According to ML-DFT (r2SCAN), amorphous Si69Mg31 oxide (remark: a learned potential made the glass) has an estimated gap with tail states of 4.39 eV. At the ML-r2SCAN+D3 level, a-As0.52Sb0.31Te0.13Ge0.04 (remark: a learned potential made the glass) shows an estimated gap without tail states of 1.08 eV. According to ML-DFT (r2SCAN), a-Si0.8Ti0.13Al0.07Ox (remark: a learned potential made the glass) has an estimated gap with tail states of 3.53 eV. At the ML-hybrid DFT (HSE06) level, amorphous silicon titanium scandium oxynitride (Si0.58Ti0.29Sc0.13O1.313N0.415) (remark: a learned potential made the glass) shows an estimated gap with tail states of 3.30 eV. At the ML-r2SCAN+D3 level, a-Te0.77Ge0.13Ga0.1 (remark: a learned potential made the glass) shows an estimated gap without tail states of 0.93 eV. At the ML-r2SCAN+D3 level, a-Se0.62S0.19Sb0.12Si0.07 (remark: a learned potential made the glass) shows an estimated gap without tail states of 1.49 eV. According to ML-hybrid DFT (HSE06), a-Ge0.77Te0.14Si0.09 (remark: a learned potential made the glass) has an estimated gap without tail states of 1.44 eV. According to ML-hybrid DFT (HSE06), amorphous silicon aluminum lanthanum oxynitride (Si0.65Al0.22La0.13O1.111N0.476) (remark: a learned potential made the glass) has an estimated gap with tail states of 4.47 eV. According to ML-hybrid DFT (HSE06), amorphous Ge24Ga9Se67 (remark: a learned potential made the glass) has an estimated gap without tail states of 2.19 eV. According to ML-hybrid DFT (HSE06), amorphous As9Si5S86 (remark: a learned potential made the glass) has an estimated gap without tail states of 3.16 eV. According to ML-hybrid DFT (HSE06), amorphous silicon lanthanum yttrium oxynitride (Si0.62La0.24Y0.14O0.982N0.552) (remark: a learned potential made the glass) has an estimated gap with tail states of 4.33 eV. At the ML-hybrid DFT (HSE06) level, amorphous Ga17As6Se59Si18 (remark: a learned potential made the glass) shows an estimated gap without tail states of 2.51 eV. According to ML-hybrid DFT (HSE06), amorphous silicon titanium oxynitride (Si0.86Ti0.14O1.31N0.46) (remark: a learned potential made the glass) has an estimated gap with tail states of 3.20 eV. According to ML-DFT (r2SCAN), amorphous Ti62Si31La7 oxide (remark: a learned potential made the glass) has an estimated gap with tail states of 2.99 eV. According to ML-hybrid DFT (HSE06), a-P0.76Al0.24Ox (remark: a learned potential made the glass) has an estimated gap with tail states of 5.93 eV. At the ML-DFT (r2SCAN) level, amorphous tantalum silicon oxynitride (Ta0.71Si0.29O1.202N0.769) (remark: a learned potential made the glass) shows an estimated gap with tail states of 2.41 eV. According to ML-hybrid DFT (HSE06), amorphous silicon tantalum titanium oxynitride (Si0.84Ta0.14Ti0.02O1.19N0.586) (remark: a learned potential made the glass) has an estimated gap with tail states of 3.31 eV. At the ML-hybrid DFT (HSE06) level, a-Te0.86Sb0.08Si0.06 (remark: a learned potential made the glass) shows an estimated gap without tail states of 1.18 eV. According to ML-DFT (r2SCAN), amorphous tantalum silicon aluminum oxynitride (Ta0.43Si0.4Al0.17O1.065N0.71) (remark: a learned potential made the glass) has an estimated gap with tail states of 2.47 eV. At the ML-r2SCAN+D3 level, amorphous Ge47As7Si9Se37 (remark: a learned potential made the glass) shows an estimated gap without tail states of 1.33 eV. At the ML-DFT (r2SCAN) level, amorphous Si46Sr37Sc11Ac6 oxide (remark: a learned potential made the glass) shows an estimated gap with tail states of 4.35 eV. According to ML-r2SCAN+D3, a-Te0.59Ge0.41 (remark: a learned potential made the glass) has an estimated gap without tail states of 0.90 eV. According to ML-r2SCAN+D3, amorphous germanium-sulfur (20 at.% Ge and 80 at.% S) (remark: a learned potential made the glass) has an estimated gap without tail states of 2.46 eV. At the ML-hybrid DFT (HSE06) level, amorphous silicon scandium oxynitride (Si0.51Sc0.49O0.933N0.548) (remark: a learned potential made the glass) shows an estimated gap with tail states of 4.12 eV. At the ML-hybrid DFT (HSE06) level, a-S0.65Ga0.35 (remark: a learned potential made the glass) shows an estimated gap without tail states of 2.89 eV. At the ML-hybrid DFT (HSE06) level, amorphous 21.2La2O3·41.2SiO2·37.6TiO2 (remark: a learned potential made the glass) shows an estimated gap with tail states of 4.75 eV. According to ML-DFT (r2SCAN), amorphous Si50Al39Ta11 oxide (remark: a learned potential made the glass) has an estimated gap with tail states of 4.01 eV. According to ML-r2SCAN+D3, amorphous S13As17Ga70 (remark: a learned potential made the glass) has an estimated gap without tail states of 1.66 eV. At the ML-hybrid DFT (HSE06) level, a-Te0.79Ga0.21 (remark: a learned potential made the glass) shows an estimated gap without tail states of 1.27 eV. At the ML-hybrid DFT (HSE06) level, amorphous silicon tantalum aluminum oxynitride (Si0.73Ta0.16Al0.11O1.256N0.513) (remark: a learned potential made the glass) shows an estimated gap with tail states of 3.57 eV. At the ML-hybrid DFT (HSE06) level, amorphous silicon yttrium oxynitride (Si0.5Y0.5O1.476N0.182) (remark: a learned potential made the glass) shows an estimated gap with tail states of 4.89 eV. According to ML-hybrid DFT (HSE06), amorphous silicon tantalum aluminum oxynitride (Si0.61Ta0.33Al0.06O1.252N0.589) (remark: a learned potential made the glass) has an estimated gap with tail states of 3.38 eV.